Surrogate-model predictions

Task: estimate the estimated HSE result for an O dopant on a P site complexed with a Na dopant on an In site (O_P–Na_In) in InP (indium phosphide).
Answer: binding energy (energy released on pairing) for (Na_In-O_P)[−] from Na_In[2−] + O_P[+] 1.66 eV